Properties predicted by machine learning.

ML-r2SCAN with HSE06's shift run on amorphous hafnium magnesium oxide (Hf0.62Mg0.38O1.62) (remark: a learned potential made the glass; this method failed a lab check) finished: estimated Tauc gap = 5.6 eV
ML-r2SCAN+U run on Ce3Cs2F12Rb (space group P-1, No. 2), at T = 300 K finished: isotopically pure lattice thermal conductivity = 1.0 W/(m K)
ML-DFT (r2SCAN) run on HfTiO4 (hafnium titanate) (space group P1, No. 1) (remark: without LO-TO splitting) finished: highest zone-center phonon = 811 cm⁻¹
ML-r2SCAN+rVV10 with HSE06 band edges run on P-3m1 Co2AlSi2(01-11)/Pm-3m SrTiO3(100) Schottky contact (remark: this method failed a lab check) finished: electron barrier = 0.2 eV